Predictions of a model fitted to DFT for real and hypothetical materials (not simulated directly):

When As at an interstitial site (As_i) in Cd2B2O5 in P-1 is calculated with ML-r2SCAN, against HSE06's band edges, the defect's deepest level, from the nearer band edge is 1.81 eV.

When Fe at an interstitial site (Fe_i) in Lu2Hf2O7 in C2/m is calculated with ML-r2SCAN, against HSE06's band edges, the defect's deepest level, from the nearer band edge is 2.53 eV.

When a Co dopant on a Ni site (Co_Ni) in NiO2 in P-3m1 is calculated with ML-r2SCAN+rVV10, against HSE06's band edges, the defect's deepest level, from the nearer band edge is 0.75 eV.

We ran ML-r2SCAN, against HSE06's band edges on a Ni dopant on an Al site (Ni_Al) in InAlN2 in Pmc2_1 and found that its defect's deepest level, from the nearer band edge is 0.85 eV.

When a P dopant on an O site (P_O) in SrAl2GeO6 in P-6m2 is calculated with ML-r2SCAN, against HSE06's band edges, the defect's deepest level, from the nearer band edge is 2.51 eV.

We ran ML-r2SCAN+rVV10, against HSE06's band edges on Tl at an interstitial site (Tl_i) in In4Al4SbAs7 in P2 and found that its defect's deepest level, from the nearer band edge is 0.326 eV.

We ran ML-r2SCAN, against HSE06's band edges on a Cs dopant on a Ba site (Cs_Ba) in BaTm2O4 in Cmcm (remark: 4f levels left out) and found that its defect's deepest level, from the nearer band edge is 1.07 eV.

When a C dopant on a N site (C_N) in GaN in P6_3mc is calculated with ML-r2SCAN+rVV10, against HSE06's band edges, the defect's deepest level, from the nearer band edge is 0.86 eV.

When Co at an interstitial site (Co_i) in Ga6Al7As13 in R3 is calculated with ML-r2SCAN+rVV10, against HSE06's band edges, the defect's deepest level, from the nearer band edge is 0.64 eV.

When H at an interstitial site (H_i) in ZnAl2Te4 in Fd-3m is calculated with ML-r2SCAN, against HSE06's band edges, the defect's deepest level, from the nearer band edge is 0.454 eV.

We ran ML-r2SCAN+rVV10, against HSE06's band edges on a vacant O site (Va_O) in InGaO3 in Pnma and found that its defect's deepest level, from the nearer band edge is 0.78 eV.

We ran ML-r2SCAN, against HSE06's band edges on N at an interstitial site (N_i) in ScTaO4 in P2/c and found that its defect's deepest level, from the nearer band edge is 2.74 eV.

When a Sb dopant on a Te site (Sb_Te) in GaAl2Te3 in C2/m is calculated with ML-r2SCAN+rVV10, against HSE06's band edges, the defect's deepest level, from the nearer band edge is 0.468 eV.

When a Ti dopant on a Ta site (Ti_Ta) in LiTaO3 in R3c is calculated with ML-r2SCAN, against HSE06's band edges, the defect's deepest level, from the nearer band edge is 1.18 eV.

When Cs at an interstitial site (Cs_i) in Hf2Np2As2Cl4O3 in P-4 is calculated with ML-r2SCAN, against HSE06's band edges, the defect's deepest level, from the nearer band edge is 0.373 eV.

We ran ML-r2SCAN, against HSE06's band edges on Cd at an interstitial site (Cd_i) in ZnZr3Ru3O13 in P6_3 and found that its defect's deepest level, from the nearer band edge is 0.70 eV.

When H at an interstitial site (H_i) in Cu3PSe2S2 in C2 is calculated with ML-r2SCAN, against HSE06's band edges, the defect's deepest level, from the nearer band edge is 0.63 eV.

When a Be dopant on an Al site (Be_Al) in MgAlSbTe in Pmn2_1 is calculated with ML-r2SCAN+rVV10, against HSE06's band edges, the defect's deepest level, from the nearer band edge is 0.333 eV.

When Te on I's site in Na2AlIO6 in Fm-3m is calculated with ML-r2SCAN, against HSE06's band edges, the defect's deepest level, from the nearer band edge is 0.64 eV.

We ran ML-r2SCAN, against HSE06's band edges on a Mg dopant on an Al site (Mg_Al) in CuZnAl2Si3BP8 in P-4 and found that its defect's deepest level, from the nearer band edge is 0.239 eV.

We ran ML-r2SCAN, against HSE06's band edges on interstitial B in BiNbO4 in P-1 and found that its defect's deepest level, from the nearer band edge is 0.76 eV.

We ran ML-r2SCAN, against HSE06's band edges on V on Na's site in NaNiPS4 in I4/mcm and found that its defect's deepest level, from the nearer band edge is 1.00 eV.

When a C dopant on a N site (C_N) in HfZrN2FBr in P2 is calculated with ML-r2SCAN+rVV10, against HSE06's band edges, the defect's deepest level, from the nearer band edge is 1.34 eV.

When a P dopant on a Se site (P_Se) in LiPb3SiSe4Cl3 in P6_3 is calculated with ML-r2SCAN, against HSE06's band edges, the defect's deepest level, from the nearer band edge is 0.96 eV.